# Learned estimates of DFT results for materials that may not exist (not calculations)

Calculations on WSi$_2$N$_4$ monolayer on a Ti$_2$CCl$_2$ electrode with ML-r2SCAN+rVV10 yield a unrelaxed work of separation of 0.29 J/m². Calculations on WSi$_2$N$_4$ monolayer on a Pd(110) electrode with ML-r2SCAN+rVV10 yield a unrelaxed work of separation of 0.77 J/m². Calculations on α-In$_2$Se$_3$ monolayer (tetrahedral In down) on a W(111) electrode with ML-r2SCAN+rVV10 yield a unrelaxed work of separation of 4.83 J/m². Calculations on Bi$_2$Se$_3$ monolayer on a Td-WTe$_2$ electrode with ML-r2SCAN+rVV10 yield a unrelaxed work of separation of 0.25 J/m². Calculations on Bi$_2$Te$_3$ monolayer on a TiS$_2$ electrode with ML-r2SCAN+rVV10 yield a unrelaxed work of separation of 0.26 J/m². With ML-r2SCAN+rVV10, we obtain for phosphorene monolayer on a Td-WTe$_2$ electrode a unrelaxed work of separation of 0.30 J/m². With ML-r2SCAN+rVV10, we obtain for SnS monolayer on a HfN(100) electrode a unrelaxed work of separation of 1.93 J/m². With ML-r2SCAN+rVV10, we obtain for BiOBr monolayer on an Au(110) electrode a unrelaxed work of separation of 0.45 J/m².